Machine-learning estimates, not calculations

We ran surrogate DFT-HSE06 on a missing hafnium atom neighboring tellurium at the oxygen position (v_Hf–Te_O) in baddeleyite-type HfO2 and found that its pair binding energy (neutral pair from neutral constituents, isolated defects minus complex) is 6.75 eV. When yttrium at the aluminum position neighboring tellurium at the oxygen position (Y_Al–Te_O) in α-Al2O3 (R-3c) is calculated with ML-estimated DFT-HSE06 (remark: shallow levels aren't counted), the (3+/2+) thermodynamic transition level above the valence band edge is 0.83 eV. When bromine at the silicon position neighboring boron at the carbon position (Br_Si–B_C) in zinc-blende SiC is calculated with estimated DFT-HSE06 (remark: shallow levels aren't counted), the (+/0) thermodynamic transition level above the valence band edge is 1.56 eV.